Approximate values: calculated results with some random noise added.

Property: band offset shift (Al0.25Ga0.75N − GaN); system: H_i at the Al0.25Ga0.75N/GaN(0001) heterointerface (2.85×10¹⁴/cm²); approximate HSE06 value: -0.12 eV.
Based on approximate HSE06, the change in the band offsets of GaP relative to Si for O as an interstitial at the interface of GaP on Si(001) (1.69×10¹⁴ per cm²) is estimated at about 0.07 eV.
Here the band offset shift (AlN − GaN) for Fe in place of Al or Ga at the interface of AlN on GaN(0001) (2.85×10¹⁴ per cm²) is given by approximate HSE06 as about -0.07 eV.
The value we adopt for the approximate HSE06 band offset shift (Al0.25Ga0.75As − GaAs) of substitutional Fe on the Al or Ga site at the Al0.25Ga0.75As/GaAs(001) heterointerface (1.56×10¹⁴/cm²) is 0.05 eV.
Going by approximate HSE06, the change in the band offsets of Si0.75Ge0.25 relative to Si for Pb in place of Ge or Si at the interface of Si0.75Ge0.25 on Si(110) (1.19×10¹⁴ per cm²) (remark: the alloy is an ordered stand-in) should be 0.03 eV.
Note on carbon occupying Ge or Si lattice sites at the interface of Si0.5Ge0.5 on (111)-oriented silicon (0.65×10¹⁴/cm²) (remark: the alloy is an ordered stand-in): change in the band offsets of Si0.5Ge0.5 relative to Si with approximate r²SCAN is 0.0 eV.
For the band offset shift (In0.25Ga0.75N − GaN) for substitutional Zn on the Ga or In site at the In0.25Ga0.75N/GaN(0001) heterointerface (2.85×10¹⁴/cm²), the approximate HSE06 value is 0.15 eV.
For C in place of Ge or Si at the interface of Si0.75Ge0.25 on Si(001) (0.42×10¹⁴ per cm²) (remark: the alloy is an ordered stand-in), we find the approximate r²SCAN change in the band offsets of Si0.75Ge0.25 relative to Si to be 0.0 eV.
Property: band offset shift (Al0.25Ga0.75N − GaN); system: As in place of N at the interface of Al0.25Ga0.75N on GaN(0001) (2.85×10¹⁴ per cm²); approximate HSE06 value: -0.21 eV.
The approximate r²SCAN change in the band offsets of Si0.5Ge0.5 relative to Si for the oxygen interstitial defect at the interface formed by Si0.5Ge0.5 on the (111) face of silicon (1.95×10¹⁴/cm²) (remark: the alloy is an ordered stand-in) is -0.01 eV.
Estimated band offset shift (In0.25Ga0.75N − GaN) for substitutional B on the Ga or In site at the In0.25Ga0.75N/GaN(0001) heterointerface (2.85×10¹⁴/cm²) (approximate r²SCAN): -0.1 eV.
